Machine-learning estimates, not calculations

When I4/mmm Mn2Au(001) on I4/mmm TiAl3(112) is calculated with surrogate r2SCAN+rVV10, the interface separation energy is 3.04 J/m².
When a film of Na(111) on Ti<sub>2</sub>GaN(0001) is calculated with surrogate r2SCAN+rVV10, the interface separation energy is 1.56 J/m².
We ran surrogate r2SCAN+rVV10 on a film of Y<sub>6</sub>WO<sub>12</sub>(01-12) on LuN(100) and found that its interface separation energy is 1.2 J/m².
We ran surrogate r2SCAN+rVV10 on AgMg(110) on Sr-ended SrSnO3(010) (orthorhombic perovskite structure) (remark: this method failed a lab check: a work of adhesion's change between two substrates) and found that its work of interfacial separation per unit area is 1.04 J/m².
When a film of Ti<sub>2</sub>O(0001) on Ga<sub>2</sub>Se<sub>3</sub>(010) is calculated with surrogate r2SCAN+rVV10 (remark: this method failed a lab check: work of separation), the interface separation energy is 2.73 J/m².
When a film of ZnGa<sub>2</sub>Te<sub>4</sub>(100) on SrF<sub>2</sub>(110) is calculated with surrogate r2SCAN+rVV10, the interface separation energy is 0.18 J/m².
We ran surrogate r2SCAN+rVV10 on Pm-3n W(110) on R-3m KYS2(10-14) (remark: this method failed a lab check: work of separation) and found that its interface separation energy is 1.41 J/m².
We ran surrogate r2SCAN+rVV10 on a film of TlInS<sub>2</sub>(0001) on BaZnOS(001) and found that its interface separation energy is 0.49 J/m².